Surrogate-model predictions

Al2O3 (space group R-3c), 0 state of Co interstitial, corundum | ML-predicted HSE06 | migration energy 1.72 eV